Neural-network predictions for materials that may not exist (not calculations).

With ML-r2SCAN meta-GGA, we obtain for a-HfO2 with a Sb3Ir metal gate (remark: a learned potential made the glass; this method failed a lab check) an effective work function of the metal on the dielectric of 4.76 eV. Calculations on the cubic CdTe(111)A/cubic Rb2S(111) heterojunction with ML-r²SCAN+rVV10 with HSE06 band edges yield a valence band lineup (CdTe measured from Rb2S) of 0.77 eV. Calculations on C7H5Se4Tl [C2/c, monoclinic] with ML-r²SCAN+rVV10 yield a m_h* of 2.53 m_0. With ML-r²SCAN+U, we obtain for MnCdGe3O8 [P21, monoclinic] a G of 35.5 GPa. With ML-r2SCAN meta-GGA, we obtain for the (11-20) surface plane of plutonium tungsten selenide (Pu9W4Se) [P63/mmc, hexagonal] a work function Φ of 2.99 eV. Calculations on nitrogen diffusion via vacancies in BiNOF6 [P-1, triclinic] (ion charge: 1, path: the easiest) with ML-r²SCAN+rVV10 on a learned potential's paths yield a barrier height for migration of 1.55 eV. With ML-HSE06+SOC, we obtain for the In0.5Ga0.5As0.5625Sb0.4375–GaAsSb (Sb fraction 0.4375) heterointerface, pseudomorphic on GaSb(001) (remark: this method failed a lab check) a valence band lineup (In0.5Ga0.5As0.5625Sb0.4375 measured from GaAs0.5625Sb0.4375) of -0.14 eV. Calculations on magnesium pyrophosphate (Mg2P2O7) [P21/c, monoclinic] with ML-r2SCAN meta-GGA (remark: without LO-TO splitting) yield a maximum zone-center phonon frequency (no LO-TO splitting) of 1249 cm^-1. Calculations on ZrSe2S [P21/m, monoclinic] with ML-r²SCAN+rVV10, without spin-orbit coupling, averaged at 300 K yield an average effective mass of holes of 0.75 m_0. Calculations on Te52Zr48 glass with ML-r²SCAN+rVV10 (remark: a learned potential made the glass) yield a Young's modulus of 53 GPa. Calculations on the (10-2) surface plane of barium lanthanum copper arsenide (Ba3LaCuAs4) [P21/c, monoclinic] with ML-r2SCAN meta-GGA yield a specific surface energy of 0.58 J m-2. Calculations on O on Cl's site in BeCl2 [Ibam] with ML-r²SCAN+rVV10 with HSE06 band edges (remark: further charges may be stable) yield a transition level ε(+/0) measured from the VBM of 1.20 eV. Calculations on ZrGa6Al [Cmmm] with ML-r2SCAN meta-GGA yield a Drude plasma energy ħΩ_p of 5.84 eV. Calculations on CsScP2Se6 [C2/m, monoclinic] with ML-r²SCAN+rVV10 yield a CBM effective mass of 1.30 m_0. With ML-r2SCAN meta-GGA, we obtain for KRbBe4V6O20 [P-1] a predicted energy band gap of 3.22 eV. Calculations on the In0.5625Al0.0625Ga0.375As–GaAsP (P fraction 0.9375) heterointerface, pseudomorphic on GaAs(001) with ML-HSE06+SOC (remark: this method failed a lab check) yield a conduction band lineup (GaAs0.0625P0.9375 measured from In0.5625Al0.0625Ga0.375As) of 0.42 eV. Calculations on trigonal Er2O2Se(0001) on a cubic BaZrO3(100) substrate with ML-r²SCAN+rVV10 (remark: this method failed a lab check) yield a separation work of 1.59 J m-2. Calculations on the monoclinic TaON(100)/cubic HfO2(110) heterojunction with ML-r²SCAN+rVV10 with HSE06 band edges yield a valence band lineup (TaON measured from HfO2) of -0.06 eV. With ML-HSE06 hybrid DFT, we obtain for Ag2MgCoF7 [Imma] an ε_inf of 2.63. Calculations on Sr11P3O18 [P321] with ML-r2SCAN meta-GGA yield a bulk modulus B_0 of 81 GPa. With ML-r²SCAN+rVV10 with HSE06 band edges, we obtain for the interface between Pt3Sn(111) and diamond-type C(110) an n-type Schottky barrier height of 4.10 eV. With ML-r2SCAN meta-GGA, we obtain for Hf2Cu/4H-SiC(0001) an interfacial energy σ of 1.00 J m-2. Calculations on Ca(HRuC3)2·H2C [P-1, triclinic] with ML-r2SCAN meta-GGA (remark: without LO-TO splitting) yield a maximum zone-center phonon frequency (no LO-TO splitting) of 2875 cm^-1. Calculations on ScNiGa2/Si(001) with ML-r2SCAN meta-GGA yield an interfacial energy σ of 0.73 J m-2.